Estimates, from a fitted model

Columns: ML-estimated band gap [eV]; ML-estimated volume per atom [Å^3]; ML-estimated low-frequency dielectric constant; ML-estimated Young modulus [GPa]
Rb6Sn2S7: 2.94 33.2 7.3 20
Cs2KSbBr6: 2.50 39.4 10.6 17
PbTeMo2O9: 2.93 14.20 26.7 64
Ag3Lu0.77La0.23S3: 1.64 21.0 14.8 53
CsNa2Au2BrCl8: 2.03 28.5 6.4 16
BeCu2SnS4: 1.73 18.41 10.0 90
ZnAg0.8Na1.2GeSe4: 2.08 25.2 10.1 36
Lu0.4La0.6VO4: 3.42 13.93 12.0 120
Sr2Co(SO)2: 1.25 18.16 11.8 90
Ba2.85Sr0.15O4: 3.07 19.61 19.9 76
Mn0.63Zn0.37SiN2: 3.70 10.78 10.9 250
Ba4SeBr6: 4.64 34.7 9.4 35
Ge2Te3: 1.02 30.8 19.5 28
SnMo1.92Mn0.08O8: 3.02 15.79 8.6 70
Pt4Bi10O23: 1.60 14.54 29.4 100
Li0.3Zn0.5Ge1.7Ga0.5N3: 3.29 11.74 10.0 220
Ba4La3Te3O5: 2.83 25.8 19.5 70
NbTlO3: 2.74 15.11 87 100
Cs3As4H5O14: 5.06 15.61 6.4 32
CsCl0.06Br0.94: 7.04 39.8 6.6 21
SbMg2O2(AsO4): 4.23 13.02 8.7 100
F-43m In0.5Ga0.5Nb4S8: 0.12 19.76 16.3 100
Sn0.27TePb0.73: 0.11 32.8 442 61
LiMgP0.7V0.3O4: 3.66 10.32 7.9 140
P-1 Al0.6Fe3.4Co3P6O24: 2.05 11.11 9.4 150
SrCdIr2S5: 1.14 20.1 14.7 80
Bi2MoBr2O11: 3.10 14.96 22.1 54
Sr3BiP2.75As0.25O12: 3.98 13.86 13.0 100
P2/c YSbO4: 4.37 12.61 12.7 170
KGeCl3: 3.91 29.2 8.1 17
Ba1.624Yb0.1H2.447Cl: 2.38 21.1 10.4 45
Zn0.9Ga0.1P0.12S0.88: 2.76 19.83 9.2 90